Approximate values from a learned model for real and hypothetical materials

| compound | symmetry | case | theory | remark | result |
|---|---|---|---|---|---|
| Ta2O5-P2O5 glass (molar ratio 57:43) | - | - | ML-r²SCAN | a learned potential made the glass | zero-frequency dielectric constant 11.8 |
| RuNiBaP2 | I-4m2 | (001) slab | ML-r²SCAN | - | surface formation energy 0.74 J m⁻² |
| VNbO4 | C2/m | (10-1) slab, from the bulk band edges | ML-r²SCAN+U | - | VBM depth below vacuum 5.35 eV |
| CuAu(101) on top of ZrO2-ended cubic perovskite-structured BaZrO3(001) | - | - | ML-r²SCAN+rVV10 with HSE06 band edges | - | n-SBH 2.00 eV |
| Ba(110) on top of Sc-ended aluminium diboride-structured ScB2(11−21) | - | - | ML-r²SCAN+rVV10 | this method failed a lab check | work of separation 1.23 J m⁻² |
| Ti4InCuSe8 | P-1 | - | ML-r²SCAN | - | enthalpy of formation -1.10 eV/atom |
| 1L h-BN on a Ni(110) electrode | - | - | ML-r²SCAN+rVV10 with HSE06 band edges | this method failed a lab check | n-SBH 2.03 eV |
| Cs3Ge9Si14 | Pm-3 | - | ML-r²SCAN | - | Drude plasma frequency 1.86 eV |
| In6Be3Mg5Se14 | P2/m | Se monovacancy (VSe), growth conditions giving the lowest defect formation energy | ML-r²SCAN+rVV10 with HSE06 band edges | further charges may be stable | formation energy with the Fermi level at midgap 1.32 eV |
| Sr3YHf4Mn4O17 | Pna21 | - | ML-HSE06 | - | high-frequency dielectric constant ε_∞ 4.21 |
| W3CoBa11O22 | P21/c | - | ML-r²SCAN+U | - | electron effective mass 9.6 m_0 |
| In4BiTe2Se | P2/m | - | ML-r²SCAN+rVV10 | - | Drude plasma frequency 4.83 eV |
| Ca26O25 | P4/mmm | - | ML-r²SCAN | - | modulus of rigidity 78 GPa |
| CeNaRb2Br6 | P21/c | - | ML-r²SCAN+U | - | enthalpy of formation -2.10 eV/atom |
| La2O3-SiO2-HfO2 glass (molar ratio 24.2:44.7:31.1) | - | - | ML-r²SCAN+rVV10 | a learned potential made the glass | E 88 GPa |
| bilayer WSSe | - | - | ML-r²SCAN+rVV10 | this method failed a lab check | work of separation 0.353 J m⁻² |
| HgSc3B5 | P-3m1 | (01-13) slab | ML-r²SCAN | - | workfunction 3.67 eV |
| Ir2S3 | Pbcn | F atom occupying a S lattice site (FS), growth conditions giving the lowest defect formation energy | ML-r²SCAN with HSE06 band edges | further charges may be stable | formation energy with the Fermi level at midgap 1.65 eV |
| SrGdMnRhO6 | Pc | - | ML-r²SCAN | - | enthalpy of formation -2.47 eV/atom |
| ZnAlPSe | Pmn21 | (010) surface | an ML model of the study of adsorption in HSE06 (starting from r²SCAN's structures) | - | HSE06 ΔE_ads(O) 1.73 eV |
| WCo2LuO6 | C2/c | (11-1) slab | ML-r²SCAN | - | VBM depth below vacuum 4.53 eV |
| Cs2Sn2S3 | Cm | - | ML-r²SCAN and r²SCAN+rVV10 | - | static ε_r 9.6 |
| Bi(0001) on top of fluorite-structured ThO2(111) | - | - | ML-r²SCAN+rVV10 with HSE06 band edges | - | n-SBH 3.07 eV |
| TaYO4 | I41/amd | - | ML-r²SCAN | - | optical dielectric constant calculated with r2SCAN 3.71 |